These calculated values have been blurred a little, so none is exact

[approximate HSE06] baddeleyite (ZrO2), N-on-O substitution with a single Mg atom replacing Zr as its nearest neighbour (remark: the host may rearrange around N_O(+3)): reaction energy gain for Mg_Zr(-2) + N_O(+3) → Mg_Zr–N_O(+1) = 2.66 eV
[approximate HSE06] monoclinic HfO2, In-on-Hf substitution with Zr at a site normally held by Hf as its nearest neighbour (remark: the host may rearrange around In_Hf(+1)): Fermi-level-dependent binding energy at the host's own trapped hole's level = -0.07 eV
[approximate HSE06] wurtzite GaN, C-on-N substitution immediately neighbouring O at a site normally held by N: pair binding energy (C_N(-1) + O_N(+1) → C_N–O_N(0)) = 0.58 eV
[approximate HSE06] zinc-blende GaAs, N on the As sublattice with In substituting for Ga as its nearest neighbour: neutral complex dissociation energy = 0.2 eV
[approximate HSE06] silicon, interstitial Mn atom as a nearest neighbour of Ga substituting for Si: equilibrium binding energy at mid-gap = 0.74 eV
[approximate HSE06] cubic diamond (C), substitutional B on the C sublattice paired with Sn at a C site: fixed-charge binding energy (q = 0) = 1.08 eV
[approximate HSE06] alpha-Al2O3 (R-3c), complex of one Zr atom in place of a host Al atom and Hf occupying one Al site at nearest-neighbour separation: pair binding energy (Hf_Al(-1) + Zr_Al(-1) → Hf_Al–Zr_Al(-2)) = 1.67 eV
[approximate HSE06] sphalerite ZnSe, N on Se's site next to a vacancy of Zn (remark: N_Se–v_Zn can rearrange into a lower defect): binding energy (positive if they attract) (N_Se(-1) + v_Zn(-2) → N_Se–v_Zn(-3)) = -1 eV
[approximate HSE06] fluorite CaF2, O on the F sublattice and a single La atom replacing Ca on neighbouring sites (remark: the host may rearrange around La_Ca–O_F(+2); the host may rearrange around O_F(+1)): charge-conserving binding energy for La_Ca(+1) + O_F(+1) → La_Ca–O_F(+2) = -0.31 eV
[approximate HSE06] α-quartz SiO2 (P3221), 1NN complex of B substituting for Si with substitutional Sn on the Si site (remark: the host may rearrange around B_Si–Sn_Si(+1)): binding energy of the +1 complex = 0.03 eV
[approximate HSE06] hexagonal La2O3, Al on the La sublattice adjacent to Zr substituting for La: reaction energy gain for Al_La(0) + Zr_La(+1) → Al_La–Zr_La(+1) = 0.21 eV
[approximate HSE06] β-Si3N4, Al on the Si site next to a N vacancy: binding energy (positive if they attract) (Al_Si(-1) + v_N(+3) → Al_Si–v_N(+2)) = 2.32 eV
[approximate HSE06] h-BN, Be_B substitution next to silicon replacing a boron atom: neutral-state association energy = 4.03 eV
[approximate HSE06] β-Ga2O3, Ge on Ga's site next to Si on Ga's site: binding energy with the Fermi level at mid-gap = -0.42 eV
[approximate HSE06] 2H-MoS2, Mo vacancy adjacent to a single W atom replacing Mo: complex binding energy with E_F at the valence band's top = -0.24 eV
[approximate HSE06] InGaZnO4 (P2/m), nearest-neighbor pair of a vacant oxygen site and a vacant indium site, an ordered alloy: binding energy of the complex formed via v_In(-3) + v_O(+2) → v_In–v_O(-1) = 2.52 eV
[approximate HSE06] 4H-SiC, substitutional Al on the Si sublattice next to O on the C site: charge-conserving binding energy for Al_Si(-1) + O_C(0) → Al_Si–O_C(-1) = 0.53 eV
[approximate HSE06] wurtzite ZnO (P63mc), Mg at a site normally held by Zn next to a single Cl atom replacing O: neutral binding energy = -0.45 eV
[approximate HSE06] Si2N2O (Cmc21), P_Si-H_i complex: neutral binding energy = 4.58 eV
[approximate HSE06] cubic Sc2O3, complex of F at an O site and a Zr_Sc substitution: binding energy for F_O(+1) + Zr_Sc(+1) → F_O–Zr_Sc(+2) = -0.58 eV
[approximate HSE06] Hf0.5Zr0.5O2 in hafnia's polar orthorhombic form, with Hf and Zr in alternate (001) planes, N on the O site beside Al on the Zr site: energy released by the reaction Al_Zr(-1) + N_O(0) → Al_Zr–N_O(-1) = 0.69 eV
[approximate HSE06] bixbyite In2O3, substitutional nitrogen on the oxygen sublattice next to a vacant indium site: binding energy of the 0 complex = 4.27 eV
[approximate HSE06] HfSiO4 (I41/amd), nearest-neighbour configuration of Si on the Hf sublattice and the B_Si substitutional defect: charge-neutral pair binding energy = 1.68 eV